These notes report only estimates from a machine-learned model of what the named methods would give, not calculations or measurements. Some random noise has been added.

For substitutional P on the O site next to the Zn-on-Ti substitution in anatase TiO2, the pair dissociation energy (energy needed to split the neutral pair into isolated neutral defects) expected from estimated HSE06 is about 2.38 eV.
For the neutral-state binding energy for the 1NN complex of substitutional vanadium on the Zn site with a single Cr interstitial in ZnO, the estimated HSE06 value is about 1.97 eV.
The estimated HSE06 functional places the pair binding energy (energy of the isolated neutral defects minus that of the neutral pair) for the first-neighbour pair formed by Al at an interstitial site and Li substituting for Zn in zinc-blende ZnTe at about 2.50 eV.
For the binding energy for a defect pair in GeO2 (P42/mnm) with the F interstitial next to the Sc-on-Ge substitution (remark: all defects neutral), the estimated HSE06 value is 2.4 eV.
The pair stabilization energy (energy saved by combining two neutral defects into a neutral complex) that estimated HSE06 assigns to a pair of adjacent defects in GaSb comprising the Pd interstitial and Cu on the Ga sublattice is 1.2 eV.
Checked the estimated HSE06 pairing energy (isolated neutral defects minus neutral pair, positive if bound) for an interstitial C atom and Sr substituting for Ga side by side in GaN (P63mc) and got about 1.7 eV.
In this work, the neutral complex binding energy for zinc-blende ZnSe with a vacancy on the Se sublattice sitting right next to an interstitial Fe atom at the estimated HSE06 level is 2.2 eV.
The estimated HSE06 functional places the neutral binding energy (referenced to the two isolated neutral defects, positive if pairing is favoured) for monolayer MoS2 containing the Sc adatom and an extra Co atom on the monolayer as nearest neighbours at 2.68 eV.
The pairing energy (isolated neutral defects minus neutral pair, positive if bound) that estimated HSE06 assigns to Y2O3 (Ia-3) with Zn at an interstitial site sitting right next to an extra O atom between lattice sites is 4.69 eV.
For a pair of adjacent defects in BN (P63/mmc) comprising Ru on the B sublattice and an extra Pd atom between lattice sites, the pair binding strength (energy by which the neutral pair lies below its separate neutral constituents) at the estimated HSE06 level of theory is about 1.76 eV.
Estimated HSE06 | interstitial Cl paired with one Na atom in an interstitial position at nearest-neighbour distance in ZrSiO4 | binding energy (drop in energy from two distant neutral defects to one neutral pair) | 4.0 eV
The estimated HSE06 value of the binding energy (separated minus paired, all defects neutral) for a defect pair in GaN (P63mc) with Pd occupying one Ga site next to an interstitial Ni atom is 2.94 eV.
Note on the Pt_Mo substitutional defect with Na at an interstitial site as its nearest neighbour in bulk 2H-MoS2: neutral-pair binding energy (positive when the pair is more stable than its separate neutral parts) with estimated HSE06 is 0.9 eV.
Note on a defect pair in anatase TiO2 with Hf substituting for Ti next to substitutional Sb on the O site: pair stabilization energy (energy saved by combining two neutral defects into a neutral complex) with estimated HSE06 is -0.40 eV.
Property: complex binding energy (sum of the two neutral formation energies minus that of the neutral pair); system: a pair of adjacent defects in CaF2 comprising substitutional Sb on the Ca site and the Ca vacancy; estimated HSE06 value: about 5.59 eV.
In estimated HSE06, the association energy (energy released on pairing, with all species neutral) associated with zinc-blende GaSb with O on the Sb sublattice sitting right next to the H_Sb substitutional defect is about 1.2 eV.
In the estimated HSE06 description of the first-neighbour pair formed by a vacant Al site and a single Co atom replacing Al in AlN, the pair binding energy (energy of the isolated neutral defects minus that of the neutral pair) is 1.4 eV.
If estimated HSE06 is used for a single B interstitial and one Pd atom in an interstitial position on neighbouring sites in zinc-blende AlAs, the resulting defect binding energy (pair and separate parts all uncharged, positive means bound) is 1.6 eV.
